Estimates from a network trained on simulations for real and hypothetical materials (not first-principles results):

ML-r²SCAN run on RbLaYCuS4 (space group Ibam) finished: ionic permittivity = 8.1
ML-r²SCAN and r²SCAN+rVV10 run on dicesium trisulfide (space group Cmc21) finished: ionic permittivity = 2.75
ML-r²SCAN+U and HSE06 run on K6SrMnPt2F20 (space group R-3) finished: ionic permittivity = 3.62
ML-r²SCAN+U and HSE06 run on Sn2ScTeO6 (space group P21/c) finished: ionic permittivity = 20.3
ML-r²SCAN run on Li2BaPbO4 (space group I-42m) finished: ionic permittivity = 9.8
ML-r²SCAN run on SrGaAsO (space group P63mc) finished: ionic permittivity = 5.2
ML-r²SCAN and r²SCAN+rVV10 run on AgPbBr3 (space group Pnma) finished: ionic permittivity = 15.9
ML-r²SCAN and PBEsol+U run on Cs2AgVS4 (space group Fddd) finished: ionic permittivity = 2.74